tetragonal magnesium hafnium oxide Mg₃Hf₂O₇ [I4/mmm, No. 139] by ML-r2SCAN0 (remark: without LO-TO splitting) → top optical phonon 783 cm⁻¹
triclinic thallium scandium oxide Tl₂Sc₄O₉ [P-1, No. 2] by ML-GGA-PBEsol → shear modulus 56 GPa
Cmcm V₂B₃ (010)/Im-3 CoSb₃ (110) by ML-r2SCAN+rVV10 (remark: this method failed a lab check) → work of separation 3.20 J/m²
monoclinic Ru₄Y₂GdLaO₁₄ [C2, No. 5] by ML-r²SCAN (remark: without LO-TO splitting) → top optical phonon 701 cm⁻¹
crystalline WN on amorphous ZrO2 by ML-r²SCAN (remark: a learned potential made the glass) → unrelaxed work of separation 2.71 J/m²
KZnAsSe3 [P21/m], (210) surface, from the bulk band edges by ML-r2SCAN+rVV10 → ionization potential 4.84 eV
hexagonal KFeH₂V₂O₆ [P6₃mc, No. 186] by ML-HSE → electronic permittivity 4.08
K2Ca2Si2O7 [P-31m], (11-22) surface, from the bulk band edges by ML-r²SCAN → ionization potential 4.70 eV
AuInZrS3 [Cmcm] by ML-r²SCAN → energy of formation -1.03 eV per atom
β-In₀.₅Ga₁.₅O₃/β-Al₁.₂₅In₀.₂₅Ga₀.₅O₃ heterostructure on a (001) β-Ga₂O₃ substrate by an ML model of a dielectric-dependent hybrid+SOC (remark: this method failed a lab check) → electron barrier from the first layer into the second 0.99 eV
tetragonal actinium yttrium cobalt silicide AcYCo₂Si₄ [P4/mmm, No. 123] by ML-r²SCAN → resistivity at 300 K 34.2 μΩ cm
GaAs₀.₃₇₅P₀.₆₂₅/InAs₀.₁₈₇₅P₀.₈₁₂₅ heterostructure on a (001) GaAs substrate by ML-HSE06+SOC (remark: this method failed a lab check) → hole barrier from the first layer into the second -0.03 eV